Estimates for ideal, clean interfaces

estimated r²SCAN+rVV10 gives orthorhombic RuSb2 (101)/tetragonal SnO2 (100) a work of separation per unit area of 1.1 J m-2.
estimated r²SCAN+rVV10 predicts that cubic YPt3 (111)/tetragonal Sn (100) has a work of separation per unit area of 2.4 J m-2.
estimated r²SCAN+rVV10 gives rock-salt ThGe (100)/zircon-type YVO4 (110) (remark: this method failed a lab check: work of separation) a work of separation per unit area of 1.1 J m-2.
estimated r²SCAN+rVV10 predicts that P4/mmm SrNb4O6(001) on P63/mcm Hf5Ge3(10-10) has a work of separation per unit area of 2.2 J m-2.
estimated r²SCAN+rVV10 predicts that orthorhombic Ru5Si3 (010)/cubic TiN (100) has a work of separation per unit area of 2.3 J m-2.
estimated r²SCAN+rVV10 predicts that Pnma GdGaO3(100) on R-3m CaCN2(01-12) has a work of separation per unit area of 1.5 J m-2.
estimated r²SCAN+rVV10 predicts that Fm-3m ZrO2(111) on Pnma CaSc2O4(001) has a work of separation per unit area of 1.9 J m-2.
estimated r²SCAN+rVV10 predicts that Pm-3m YB6(110) on Fm-3m Au(111) has a work of separation per unit area of 2.1 J m-2.